Surrogate-model predictions

cubic CaSe(100)/hexagonal Li3As(10-11) / ML-r2SCAN+rVV10 / work of separation 0.8 J/m²